a-As14S29Si37Te20 / an ML model of a learned potential / dens. 3.0 g/cm^3
Al16 Fe7 Ti6 (space group Fm-3m, No. 225), migration of the iron vacancy, path: the easiest / ML-r2SCAN on a learned potential's paths / migration energy barrier 1.8 eV
Mg4ZrRh5 (space group P4/mmm), (001) surface / ML-r²SCAN / surface energy per unit area 1.7 J m-2
Sb2 Sn1 Te4 (space group Cmcm, No. 63) / ML-r2SCAN+rVV10 / electron effective mass 0.17 m₀